Rough figures, taken from calculations and perturbed at random

Q: What does approximate HSE06 give for a nearest-neighbor pair of Zn on the Si site and Zn in place of one Si atom in silicon?
A: The neutral binding energy is 1.85 eV.

Q: What does approximate HSE06 give for the nearest-neighbour pair of P substituting for Ge and the Sb-on-Si substitution in zinc-blende SiGe (an ordered alloy)?
A: The binding energy (positive if they attract) (between neutral defects) is 0.49 eV.

Task: estimate the approximate HSE06 result for a Be_Al substitution beside beryllium substituting for aluminum in wurtzite AlN.
Answer: binding energy of the neutral pair -0.03 eV

Q: What does approximate HSE06 give for the nearest-neighbour pair of La substituting for Hf and substitutional Sn on the Hf site in monoclinic HfO2?
A: The 0/-1 level, VBM-referenced is 1.03 eV.

Q: What does approximate r2SCAN give for interstitially diffusing Pt carrying total charge 0 in BN (zinc-blende)?
A: The hopping barrier for long-range diffusion (in all three dimensions) is 3.97 eV.

Q: What does approximate r2SCAN give for diffusing Cr interstitials with charge +3 in Y3Al5O12 (garnet, unpaired electrons: 3)?
A: The migration barrier (in all three dimensions) is 1.53 eV.

Task: estimate the approximate HSE06 result for S on C's site next to interstitial C in cubic diamond (C) (remark: the host may rearrange around S_C–C_i(0)).
Answer: reaction energy gain for S_C(0) + C_i(0) → S_C–C_i(0) 5.8 eV

Q: What does approximate HSE06 give for a Sb_Sn substitution paired with a Zn atom occupying a Sn site in cassiterite (SnO2)?
A: The complex binding energy with E_F at mid-gap is 1.17 eV.

Task: estimate the approximate r2SCAN result for Ti_int carrying total charge +1 in zinc-blende GaSb (unpaired electrons: 3) (remark: The search reached its limit of time before it had tried every likely hop, so a lower path is likelier than usual).
Answer: migration barrier (in all three dimensions) 1.79 eV

Task: estimate the approximate r2SCAN result for Ta_i [+2] in Al2O3 (R-3c) (corundum, unpaired electrons: 1).
Answer: migration barrier (along [0 0 1]) 2.49 eV

Task: estimate the approximate HSE06 result for one S atom in place of a host C atom adjacent to the B_Si substitutional defect in 4H-SiC.
Answer: binding energy associated with B_Si(-1) + S_C(+1) → B_Si–S_C(0) 1.38 eV

Q: What does approximate r2SCAN give for Pt migration by the interstitial mechanism in GaP (F-43m) (zinc-blende, charge 0)?
A: The long-range migration barrier (in all three dimensions) is 0.66 eV.

Q: What does approximate HSE06 give for niobium at a tungsten site paired with the tungsten vacancy in bulk 2H-WSe2?
A: The transition level above valence band (-1/-2) is 0.55 eV.

Q: What does approximate HSE06 give for Sn replacing an In atom next to a missing In atom in zinc-blende InP (remark: Sn_In–v_In can rearrange into a lower defect)?
A: The position of the -1/-2 level above the VBM is 0.52 eV.

Q: What does approximate r2SCAN give for Au_int, q = +3 in anatase TiO2?
A: The hopping barrier for long-range diffusion (in all three dimensions) is 1.68 eV.

Task: estimate the approximate HSE06 result for the nearest-neighbour pair of O at an interstitial site and one O atom in an interstitial position in crystalline InGaZnO4, with Ga and Zn ordered in rows.
Answer: transition level above valence band (0/-2) 3.28 eV